Values estimated by a neural network for materials that may not exist (not first-principles results)

ML-HSE06 + spin-orbit coupling predicts that the Al0.375Ga0.625As–Al0.3125Ga0.6875As0.8125P0.1875 heterointerface, coherently strained to (001)-oriented ZnS0.4375Te0.5625 (remark: this method failed a lab check) has a VBO (Al0.375Ga0.625As − Al0.3125Ga0.6875As0.8125P0.1875) of 0.00 eV.
ML-HSE06 + spin-orbit coupling predicts that the In0.5Ga0.5P–Al0.5625Ga0.4375As0.4375Sb0.5625 heterointerface, coherently strained to (001)-oriented InAs0.6875P0.3125 (remark: this method failed a lab check) has a VBO (In0.5Ga0.5P − Al0.5625Ga0.4375As0.4375Sb0.5625) of -0.32 eV.
ML-HSE06 + spin-orbit coupling predicts that the In0.8125Ga0.1875As0.6875P0.3125–In0.3125Al0.6875As0.9375P0.0625 heterointerface, coherently strained to (001)-oriented Hg0.25Mg0.75Se (remark: this method failed a lab check) has a VBO (In0.8125Ga0.1875As0.6875P0.3125 − In0.3125Al0.6875As0.9375P0.0625) of 0.16 eV.
ML-HSE06 + spin-orbit coupling gives the In0.3125Ga0.6875As0.125Sb0.875–In0.4375Al0.5625As0.5P0.5 heterointerface, coherently strained to (001)-oriented InP (remark: this method failed a lab check) a VBO (In0.3125Ga0.6875As0.125Sb0.875 − In0.4375Al0.5625As0.5P0.5) of 1.29 eV.
ML-HSE06 + spin-orbit coupling gives the Al0.1875Ga0.8125As–In0.3125Al0.6875P heterointerface, coherently strained to (001)-oriented GaAs (remark: this method failed a lab check) a VBO (Al0.1875Ga0.8125As − In0.3125Al0.6875P) of 0.71 eV.
ML-HSE06 + spin-orbit coupling gives In0.0625Ga0.9375As/Zn0.875Mg0.125Se0.75Te0.25 on AlAs(001) (remark: this method failed a lab check) a VBO (In0.0625Ga0.9375As − Zn0.875Mg0.125Se0.75Te0.25) of 0.55 eV.
ML-HSE06 + spin-orbit coupling predicts that the Cd0.9375Mg0.0625S–Al0.875Ga0.125As0.375Sb0.625 heterointerface, coherently strained to (110)-oriented InP (remark: this method failed a lab check) has a VBO (Cd0.9375Mg0.0625S − Al0.875Ga0.125As0.375Sb0.625) of -1.79 eV.
ML-HSE06 + spin-orbit coupling predicts that the InAs–In0.0625Al0.9375As heterointerface, coherently strained to (001)-oriented GaSb (remark: this method failed a lab check) has a VBO (InAs − In0.0625Al0.9375As) of 0.15 eV.